At the ML-r²SCAN with HSE06's shift level, amorphous Ga19.4Ge17.2O63.4 (remark: a learned potential made the glass; this method failed a lab check) shows an estimated Tauc gap of 3.72 eV.
According to ML-r²SCAN+rVV10 with HSE06 band edges, the zircon-type GdVO4(100)/tetragonal SnO2(101) heterojunction (remark: 4f levels left out) has a valence offset (film less substrate) of -0.40 eV.
At the ML-DFT-r2SCAN level, MgNi7P2 (space group I4/mmm) shows a formation energy of -0.37 eV/atom.
According to ML-DFT-r2SCAN, the (2 1 2) ScZnGaCu surface (space group Pmmm, #47) has a work function of 3.95 eV.
According to ML-DFT-r2SCAN, TbCo5Al2 (space group I4/mmm, #139) (remark: 4f levels left out) has an estimated band gap of 0.00 eV.
At the ML-DFT-HSE06 level, the (1 1 -1) Sr6YAu(BO3)6 surface (space group Cc, #9) (from the bulk band edges) shows an ionization energy of 6.62 eV.
According to ML-r²SCAN with hybrid band edges, an a-Ta0.7Hf0.3O2.35 gate dielectric on InGaAs2 (remark: a learned potential made the glass; this method failed a lab check) has an electron barrier of 2.23 eV.
According to ML-DFT-r2SCAN, Ti3Hf on amorphous SiO2 (remark: a learned potential made the glass) has a unrelaxed work of separation of 3.49 J/m².
According to ML-DFT-r2SCAN, Zr3PdPt2ZnGa2 (space group P-3m1, #164) has a plasma frequency of 3.06 eV.
At the ML-DFT-r2SCAN level, Mg2NiSi2 (space group C2/m, #12) shows a formation energy of -0.29 eV/atom.
According to ML-r²SCAN+rVV10 with HSE06 band edges, the trigonal ZrS2(0001)/orthorhombic LaYO3(100) heterojunction has a valence offset (film less substrate) of 0.23 eV.
According to ML-r²SCAN+rVV10 with HSE06 band edges, Pt(111) deposited on MgSiN2(100) (β-NaFeO2 structure) has an electron barrier of 3.65 eV.
At the ML-r²SCAN+U, with HSE06's ε∞ level, La4Co3Sn3Bi2O18 (space group P21/c) shows a static dielectric constant of 27.1.
At the ML-r²SCAN+rVV10 level, the (11-23) SrCd2As6O18 surface (space group R-3m, #166) shows an ionization energy of 7.45 eV.
According to ML-DFT-r2SCAN, MgCo6Ga6 (space group Immm) has a plasma frequency of 3.37 eV.
According to ML-DFT-r2SCAN, TaNbPb (space group P4/nmm, #129) has a plasma frequency of 4.56 eV.